ML estimates for materials that may not exist:

With ML-HSE06 hybrid DFT, we obtain for monoclinic Cs<sub>2</sub>ReH<sub>9</sub> [P2<sub>1</sub>/m] a predicted minimum direct band gap of 6.1 eV.
Calculations on monoclinic C<sub>4</sub>H<sub>2</sub>OS<sub>4</sub> [P2<sub>1</sub>/c] with ML-HSE06 hybrid DFT yield a predicted minimum direct band gap of 3.1 eV.
With ML-HSEsol, we obtain for monoclinic Hf<sub>4</sub>N<sub>4</sub>PoSe [P2/c] a predicted minimum direct band gap of 1.3 eV.
With ML-HSE06 hybrid DFT, we obtain for orthorhombic BGaO<sub>3</sub> [Imma] a predicted minimum direct band gap of 5.9 eV.
With ML-r2SCAN+rVV10, we obtain for Si11H12F2O4 [C2] a predicted minimum direct band gap of 3.3 eV.
With ML-HSE06 hybrid DFT, we obtain for hexagonal Na<sub>4</sub>(S<sub>2</sub>)(CO<sub>3</sub>) [P-6m2] a predicted minimum direct band gap of 3.4 eV.
With ML-HSE06 hybrid DFT, we obtain for rhombohedral Tl<sub>6</sub>NiF<sub>8</sub> [R-3] a predicted minimum direct band gap of 4.0 eV.
Calculations on trigonal Al<sub>3</sub>SiAsTeSe<sub>2</sub> [P3m1] with ML-vdW-DF3-opt2 yield a predicted minimum direct band gap of 1.2 eV.
With ML-GW (G₀W₀@r2SCAN), we obtain for trigonal Ac<sub>3</sub>HoTm<sub>2</sub>O<sub>9</sub> [P-3] (remark: 4f levels left out) a predicted minimum direct band gap of 6.3 eV.
With ML-HSE06 hybrid DFT, we obtain for monoclinic Rb<sub>2</sub>FePoMoSe<sub>5</sub>O<sub>3</sub> [C2] a predicted minimum direct band gap of 1.4 eV.
With ML-HSE06 hybrid DFT, we obtain for trigonal NaY<sub>6</sub>Al<sub>3</sub>S<sub>14</sub> [P3] a predicted minimum direct band gap of 3.4 eV.
Calculations on tetragonal Ag<sub>2</sub>AlBO<sub>4</sub> [I-4] with ML-r2SCANh yield a predicted minimum direct band gap of 2.7 eV.
Calculations on orthorhombic Ra<sub>2</sub>MgH<sub>6</sub> [Cmce] with ML-r2SCAN meta-GGA yield a predicted minimum direct band gap of 3.3 eV.
Calculations on triclinic Hg<sub>4</sub>Ga<sub>2</sub>S<sub>6</sub>FBr [P1] with ML-r2SCAN+rVV10 yield a predicted minimum direct band gap of 1.7 eV.
With ML-r2SCAN+rVV10, we obtain for monoclinic Ca<sub>2</sub>CdBr<sub>6</sub> [C2/m] a predicted minimum direct band gap of 3.9 eV.
With ML-r2SCAN+rVV10, we obtain for triclinic C<sub>6</sub>H<sub>12</sub>Al<sub>4</sub>O<sub>18</sub>P<sub>6</sub> [P-1] a predicted minimum direct band gap of 6.1 eV.
With ML-r2SCAN+rVV10, we obtain for triclinic BaGeSe<sub>2</sub> [P1] a predicted minimum direct band gap of 1.3 eV.
With ML-r2SCAN meta-GGA, we obtain for monoclinic Na<sub>12</sub>V<sub>4</sub>O<sub>15</sub>(O<sub>2</sub>) [Pm] a predicted minimum direct band gap of 3.2 eV.
Calculations on monoclinic CsKAgAs [P2<sub>1</sub>/m] with ML-r2SCAN+rVV10 yield a predicted minimum direct band gap of 1.4 eV.
Calculations on trigonal ZnBe<sub>2</sub>N<sub>2</sub> [P-3m1] with ML-DFT (PBEsol) yield a predicted minimum direct band gap of 2.9 eV.
With ML-r2SCAN+rVV10, we obtain for triclinic Ge<sub>12</sub>Li<sub>9</sub>NO<sub>4</sub>Se<sub>2</sub> [P-1] a predicted minimum direct band gap of 0.8 eV.
With ML-HSE06 hybrid DFT, we obtain for orthorhombic RbAgCdTe<sub>2</sub> [Ima2] a predicted minimum direct band gap of 1.8 eV.
Calculations on trigonal CsAc<sub>3</sub>Mn<sub>2</sub>O<sub>9</sub> [P-3m1] with ML-r2SCAN+U yield a predicted minimum direct band gap of 2.2 eV.
With ML-HSE06 hybrid DFT, we obtain for cubic IrCo<sub>4</sub>GaS<sub>8</sub> [F-43m] a predicted minimum direct band gap of 1.6 eV.
With ML-HSE06 hybrid DFT, we obtain for cubic CdP<sub>3</sub> [Im-3] a predicted minimum direct band gap of 1.1 eV.
Calculations on hexagonal AlAg<sub>4</sub>Rh<sub>3</sub>Se<sub>8</sub> [P6<sub>3</sub>/mmc] with ML-r2SCAN+rVV10 yield a predicted minimum direct band gap of 0.6 eV.
With ML-HSE06 hybrid DFT, we obtain for cubic Sr<sub>2</sub>CoSO<sub>6</sub> [Fm-3m] a predicted minimum direct band gap of 4.1 eV.
With ML-HSE06 hybrid DFT, we obtain for tetragonal Fe<sub>4</sub>TcMo<sub>3</sub>O<sub>12</sub> [I4/mmm] a predicted minimum direct band gap of 1.4 eV.
Calculations on trigonal Cs<sub>2</sub>LiCoF<sub>6</sub> [P-3m1] with ML-HSE06 hybrid DFT yield a predicted minimum direct band gap of 4.8 eV.
With ML-r2SCAN meta-GGA, we obtain for monoclinic Sr<sub>2</sub>Mg<sub>2</sub>Nb<sub>2</sub>CrO<sub>12</sub> [C2/m] a predicted minimum direct band gap of 1.5 eV.
With ML-HSE06 hybrid DFT, we obtain for rhombohedral NaGe<sub>3</sub>SbTe<sub>5</sub> [R3m] a predicted minimum direct band gap of 1.0 eV.
With ML-HSE06 hybrid DFT, we obtain for C6H2PO2F5 [Pm] a predicted minimum direct band gap of 5.1 eV.